# Surrogate-model predictions for possibly hypothetical materials

ML-r²SCAN+rVV10 with HSE06 band edges run on rhombohedral InSe(0001) covered by cubic MgAu(111) (remark: this method failed a lab check) finished: barrier height Φ_Bp = 1.29 eV
ML-r²SCAN+rVV10 with HSE06 band edges run on P-3m1 PtTe2(0001) on P-3m1 Cs2PtC2(10-10) (remark: this method failed a lab check) finished: barrier height Φ_Bp = 0.07 eV
ML-r²SCAN+rVV10 with HSE06 band edges run on Pm-3m HoHg(111) on I-42m Cu2CdSnTe4(001) (remark: this method failed a lab check; 4f levels left out) finished: barrier height Φ_Bp = 0.25 eV
ML-r²SCAN+rVV10 with HSE06 band edges run on I4/m Ti5Te4(110) on Fm-3m CeO2(111) (remark: this method failed a lab check) finished: barrier height Φ_Bp = 2.79 eV
ML-r²SCAN+rVV10 with HSE06 band edges run on orthorhombic GeSe(100) covered by face-centered cubic Ag(100) (remark: this method failed a lab check) finished: barrier height Φ_Bp = 0.81 eV
ML-r²SCAN+rVV10 with HSE06 band edges run on orthorhombic Ca2Ge(011) covered by orthorhombic NiSi(001) (remark: this method failed a lab check) finished: barrier height Φ_Bp = 0.20 eV
ML-r²SCAN+rVV10 with HSE06 band edges run on tetragonal SnF4(001) covered by cubic TiN(100) (remark: this method failed a lab check) finished: barrier height Φ_Bp = 5.34 eV
ML-r²SCAN+rVV10 with HSE06 band edges run on tetragonal Cu2HgGeS4(110) covered by L12 HfIr3(111) (remark: this method failed a lab check) finished: barrier height Φ_Bp = 0.81 eV
ML-r²SCAN+rVV10 with HSE06 band edges run on hexagonal BN(0001) covered by rock-salt InTe(111) (remark: this method failed a lab check) finished: barrier height Φ_Bp = 2.61 eV
ML-r²SCAN+rVV10 with HSE06 band edges run on orthorhombic Rb2P3(011) covered by hexagonal AuSn(10-10) (remark: this method failed a lab check) finished: barrier height Φ_Bp = 0.50 eV
ML-r²SCAN+rVV10 with HSE06 band edges run on wurtz-stannite Cu2HgSiS4(010) covered by hexagonal YCu5(10-10) (remark: this method failed a lab check) finished: barrier height Φ_Bp = 0.98 eV
ML-r²SCAN+rVV10 with HSE06 band edges run on Pm-3m TbZn(100) on Pmc21 ScAlN2(100) [wurtzite (11-20)] (remark: this method failed a lab check; 4f levels left out) finished: barrier height Φ_Bp = 2.52 eV
ML-r²SCAN+rVV10 with HSE06 band edges run on tetragonal Bi2OS2(001) covered by β-Ta2N(10-10) (remark: this method failed a lab check) finished: barrier height Φ_Bp = 1.21 eV
ML-r²SCAN+rVV10 with HSE06 band edges run on P63/mmc Ho(10-10) on C2/c CaGa4O7(100) (remark: this method failed a lab check; 4f levels left out) finished: barrier height Φ_Bp = 4.23 eV
ML-r²SCAN+rVV10 with HSE06 band edges run on tetragonal TeO2(100) covered by CsCl-type ThTe(100), coincidence cell 2 (remark: this method failed a lab check) finished: barrier height Φ_Bp = 2.59 eV
ML-r²SCAN+rVV10 with HSE06 band edges run on I41/amd Mo2N(001) on Fm-3m BaF2(110), fit 2 (remark: this method failed a lab check) finished: barrier height Φ_Bp = 6.78 eV